| crystal | space group | functional | effective mass of holes [mₑ] |
|---|---|---|---|
| TbCuTe2 | P3m1 | ML-r2SCAN | 0.4 |
| MgIn2S4 (magnesium thioindate) | R-3m | ML-r2SCAN+rVV10 | 2.6 |